Compound, Space group, Method, Result
Ir4Ga2AlZr2Mg, Pc, ML-r²SCAN, reflectance (550 nm) 48.6 %
As7H4O2ClF, P-1, ML-r2SCAN+rVV10, distance to the next valence band 0.372 eV